Surrogate-model predictions

compound  method  remark  interfacial work of separation [J/m2]
Al(111) on Cu$_{2}$WS$_{4}$(001)  estimated r2SCAN+rVV10  this method failed a lab check: work of separation  0.5